1. Mg2Zn3Sn6 (Cmcm): ML-r2SCAN meta-GGA Im ε_inter at ħω = 2 eV 32
2. La₆Li₂Au (No. 71): ML-r2SCAN meta-GGA Im ε_inter at ħω = 2 eV 18
3. TiNiCu₂ (No. 139): ML-r2SCAN meta-GGA Im ε_inter at ħω = 2 eV 24
4. Ni₇Sn₈ (No. 10): ML-r2SCAN meta-GGA Im ε_inter at ħω = 2 eV 16
5. MnTcMo₃Ir₂ (No. 63): ML-r2SCAN meta-GGA Im ε_inter at ħω = 2 eV 37
6. SrNi₂BiAs (No. 11): ML-r2SCAN meta-GGA Im ε_inter at ħω = 2 eV 9
7. LaPd₂Si₂ (No. 139): ML-r2SCAN meta-GGA Im ε_inter at ħω = 2 eV 10
8. Y3LaC4 (Immm): ML-r2SCAN meta-GGA Im ε_inter at ħω = 2 eV 9
9. Pd2RhAs (P21/m): ML-r2SCAN meta-GGA Im ε_inter at ħω = 2 eV 20
10. Ir₂Ru₅SiBe₂ (No. 127): ML-r2SCAN meta-GGA Im ε_inter at ħω = 2 eV 25
11. CaMoGa (Pnma): ML-r2SCAN meta-GGA Im ε_inter at ħω = 2 eV 22
12. CaRh₂Mo₂ (No. 12): ML-r2SCAN meta-GGA Im ε_inter at ħω = 2 eV 28
13. CuAu6Ge2 (C2/m): ML-r2SCAN meta-GGA Im ε_inter at ħω = 2 eV 19
14. LaY₂Ru₂ (No. 127): ML-r2SCAN meta-GGA Im ε_inter at ħω = 2 eV 27
15. NbRu (P4/mmm): ML-r2SCAN meta-GGA Im ε_inter at ħω = 2 eV 29
16. Al₂Co₃Cu (No. 166): ML-r2SCAN meta-GGA Im ε_inter at ħω = 2 eV 16